Estimated by a model fitted to DFT

Q: What does ML-r2SCAN give for migration of interstitial niobium in SiGe in F-43m (ordered zinc-blende, charge 0)?
A: The migration enthalpy is 2.05 eV.

Q: What does surrogate HSE06 give for an extra Cu atom between lattice sites as a nearest neighbour of a single Ba atom replacing Ca in fluorite CaF2 (remark: shallow levels aren't counted)?
A: The +3/+2 charge-state transition energy above the VBM is 0.75 eV.

Task: estimate the ML-estimated HSE06 result for a complex of an interstitial Fe atom and the Fe-on-Ge substitution at nearest-neighbour separation in rutile GeO2 in P42/mnm.
Answer: binding energy with the Fermi level at the conduction band's bottom 0.84 eV

Q: What does surrogate HSE06 give for Si on Sn's site next to a vacancy of O in litharge-type SnO?
A: The Fermi-level-dependent binding energy at mid-gap is 0.22 eV.

Q: What does surrogate HSE06 give for a Nb atom occupying a Ti site paired with a Cl_i interstitial in rutile TiO2 in P42/mnm?
A: The complex binding energy for total charge -1 is 0.15 eV.

Q: What does ML-estimated r2SCAN give for interstitial Fe diffusion in ZrO2 in P42/nmc (tetragonal, charge +3)?
A: The migration barrier is 2.2 eV.

Task: estimate the ML-predicted HSE06 result for the Te-on-Ge substitution immediately neighbouring a vacancy on the Ge sublattice in germanium.
Answer: binding energy for Te_Ge(+2) + v_Ge(-4) → Te_Ge–v_Ge(-2) 2.7 eV

Q: What does ML-r2SCAN give for the interstitial Mn atom with charge +4 in Sc2O3 in Ia-3 (bixbyite)?
A: The activation energy for migration is 2 eV.

Q: What does ML-estimated HSE06 give for interstitial O and Ba occupying one Hf site on neighbouring sites in monoclinic HfO2?
A: The stabilization energy of the pair in Ba_Hf(0) + O_i(+1) → Ba_Hf–O_i(+1) is 1.53 eV.

Q: What does surrogate HSE06 give for a nearest-neighbor pair of Zn in place of one In atom and B at an In site in zinc-blende InP in F-43m?
A: The binding energy of the complex formed via B_In(0) + Zn_In(-1) → B_In–Zn_In(-1) is -0.05 eV.

Task: estimate the ML-estimated r2SCAN result for Si in interstitial configuration with charge +2 in SnO2 in P42/mnm (rutile).
Answer: migration barrier 1.23 eV

Q: What does ML-predicted HSE06 give for indium on the aluminum site next to an extra, interstitial nitrogen atom in wurtzite AlN in P63mc (remark: shallow levels aren't counted)?
A: The E(0/-1) − E_VBM is 2.67 eV.